A fitted model's guesses (not first-principles results)

When a-Sn0.8Pr0.2O1.9/GaN is calculated with ML-r2SCAN with hybrid band edges (remark: a learned potential made the glass; this method failed a lab check; 4f levels left out), the electron tunneling barrier is -0.77 eV.
When a-Ta0.6Al0.4O2.1/GaN is calculated with ML-r2SCAN with hybrid band edges (remark: a learned potential made the glass; this method failed a lab check), the electron tunneling barrier is 1.77 eV.
When a-Y0.7Al0.3O1.09N0.27/1L MoS2 is calculated with ML-r2SCAN with hybrid band edges (remark: a learned potential made the glass; this method failed a lab check), the electron tunneling barrier is 2.94 eV.
When a-Y0.6Al0.4O1.5/1L MoSe2 is calculated with ML-r2SCAN with hybrid band edges (remark: a learned potential made the glass; this method failed a lab check), the electron tunneling barrier is 2.77 eV.
When amorphous Si2Nb2O9 on GaN is calculated with ML-r2SCAN with hybrid band edges (remark: a learned potential made the glass; this method failed a lab check), the electron tunneling barrier is 1.34 eV.
We ran ML-r2SCAN with hybrid band edges on a-Si0.9Ca0.1O1.9/Si (remark: a learned potential made the glass; this method failed a lab check) and found that its electron tunneling barrier is 2.79 eV.
We ran ML-r2SCAN with hybrid band edges on a-Al2O3/InSb (remark: a learned potential made the glass; this method failed a lab check) and found that its electron tunneling barrier is 3.38 eV.
When a-Y0.9Sr0.1O1.45/GaN is calculated with ML-r2SCAN with hybrid band edges (remark: a learned potential made the glass; this method failed a lab check), the electron tunneling barrier is 1.42 eV.
When amorphous Hf0.8Ti0.2O1.71N0.19 on 4H-SiC is calculated with ML-r2SCAN with hybrid band edges (remark: a learned potential made the glass; this method failed a lab check), the electron tunneling barrier is 0.15 eV.
We ran ML-r2SCAN with hybrid band edges on a-Ge0.7Zr0.3O2/1L WSe2 (remark: a learned potential made the glass; this method failed a lab check) and found that its electron tunneling barrier is 0.35 eV.
When a-B0.8Hf0.2O1.37N0.15/1L MoS2 is calculated with ML-r2SCAN with hybrid band edges (remark: a learned potential made the glass; this method failed a lab check), the electron tunneling barrier is 2.89 eV.
When a-Dy0.8Ca0.2O1.4/4H-SiC is calculated with ML-r2SCAN with hybrid band edges (remark: a learned potential made the glass; this method failed a lab check; 4f levels left out), the electron tunneling barrier is -0.33 eV.
When a-Y2Si2O7/1L WS2 is calculated with ML-r2SCAN with hybrid band edges (remark: a learned potential made the glass; this method failed a lab check), the electron tunneling barrier is 2.55 eV.
When a-Al0.8Hf0.2O0.97N0.42/Ge is calculated with ML-r2SCAN with hybrid band edges (remark: a learned potential made the glass; this method failed a lab check), the electron tunneling barrier is 2.31 eV.
We ran ML-r2SCAN with hybrid band edges on a-Dy0.8Hf0.2O1.6/1L WSe2 (remark: a learned potential made the glass; this method failed a lab check; 4f levels left out) and found that its electron tunneling barrier is 2.57 eV.
We ran ML-r2SCAN with hybrid band edges on a-GaO0.91N0.39/Ge (remark: a learned potential made the glass; this method failed a lab check) and found that its electron tunneling barrier is 0.20 eV.
When amorphous Lu2Zr2O7 on monolayer WS2 is calculated with ML-r2SCAN with hybrid band edges (remark: a learned potential made the glass; this method failed a lab check), the electron tunneling barrier is 2.36 eV.
When a-ErGaO3/4H-SiC is calculated with ML-r2SCAN with hybrid band edges (remark: a learned potential made the glass; this method failed a lab check; 4f levels left out), the electron tunneling barrier is -0.31 eV.
When a-LaTbO3/4H-SiC is calculated with ML-r2SCAN with hybrid band edges (remark: a learned potential made the glass; this method failed a lab check; 4f levels left out), the electron tunneling barrier is -0.08 eV.
When a-Y0.6Dy0.4O1.29N0.14/GaN is calculated with ML-r2SCAN with hybrid band edges (remark: a learned potential made the glass; this method failed a lab check; 4f levels left out), the electron tunneling barrier is 1.24 eV.
We ran ML-r2SCAN with hybrid band edges on a-Ti0.8Hf0.2O2/InP (remark: a learned potential made the glass; this method failed a lab check) and found that its electron tunneling barrier is 1.36 eV.
When amorphous Ti0.7Al0.3O1.85 on GaN is calculated with ML-r2SCAN with hybrid band edges (remark: a learned potential made the glass; this method failed a lab check), the electron tunneling barrier is 0.94 eV.
When amorphous Al0.5Hf0.5O1.27N0.32 on monolayer MoS2 is calculated with ML-r2SCAN with hybrid band edges (remark: a learned potential made the glass; this method failed a lab check), the electron tunneling barrier is 2.08 eV.
We ran ML-r2SCAN with hybrid band edges on a-La2Si2O7/4H-SiC (remark: a learned potential made the glass; this method failed a lab check) and found that its electron tunneling barrier is 1.80 eV.